Neural-network predictions for possibly hypothetical materials (not simulated directly):

ML-r²SCAN predicts that SrZr3Sb4 in Fmmm has an interband imaginary permittivity ε″ at 5 eV of 10.0.

ML-r2SCAN+rVV10 predicts that P2Sb3SeY6 in C2/m, monoclinic has a Debye velocity of 3.37 km/s.

ML-r²SCAN predicts that Ge2Ru2Y in I4/mmm, tetragonal has a cohesive energy (E_coh) of 5.64 eV/atom.

ML-r²SCAN gives Hf2Mg2Tc3 in R-3m, rhombohedral a binding energy per atom relative to free atoms (SOC included) of 5.10 eV/atom.

ML-r²SCAN predicts that Ba5Sr4Fe8Au8 in P2/m has a min. plasma freq. of 1.28 eV.

ML-r2SCAN+rVV10 predicts that Bi2P3Ru2Sc4Se2 in Imm2, orthorhombic has a Debye velocity of 3.15 km/s.

ML-r²SCAN predicts that SSc2 in P4/nmm, tetragonal has a lateral contraction ratio ν of 0.230.

ML-r²SCAN gives Bi2Si in P63/mmc, hexagonal a density of 8.19 g cm⁻³.

ML-r2SCAN with HSE06 band edges predicts that a phosphorus-site vacancy (VP) in P8Sc4Sr in C2/m, monoclinic (remark: further charges may be stable) has a (+1/0) level's depth below the conduction band minimum of 0.03 eV.

ML-r2SCAN+rVV10 predicts that RbTe2Y in R-3m, rhombohedral has a predicted Eg^dir of 2.57 eV.

ML-r²SCAN predicts that HfIn2PdSr in P4/nmm, tetragonal has a binding energy per atom relative to free atoms (SOC included) of 3.76 eV/atom.

ML-r2SCAN+rVV10 predicts that HfGeTe4 in Cmc21 has an amorphous limit of the lattice thermal conductivity of 0.361 W m-1 K-1.

ML-r²SCAN predicts that Rb2SeTe2V in C2/m, monoclinic has an Eg (r2SCAN, no SOC) of 0.83 eV.

ML-r²SCAN predicts that Ca3Cs2Sr2 in R-3m, rhombohedral has a lateral contraction ratio ν of 0.288.

ML-r2SCAN+U shifted to the HSE06 gap gives FeLiO10S4 in I-42d, tetragonal an index of refraction for c-polarized light (589 nm) of 1.82.

ML-r2SCAN+rVV10 with HSE06 band edges gives F-43m ZnTe(110) on I-42m Cu2ZnGeS4(001) a CBO (ZnTe relative to Cu2ZnGeS4) of 0.08 eV.